{"compound": "Sr2Ga7Fe3Si3Ge4", "space_group": "P1", "method": "ML-r2SCAN", "interband part of Im ε(ω) at a photon energy of 1.5 eV": 27.3}
{"compound": "Pd6CuGa", "space_group": "P4/mmm", "method": "ML-r2SCAN", "interband part of Im ε(ω) at a photon energy of 1.5 eV": 21.9}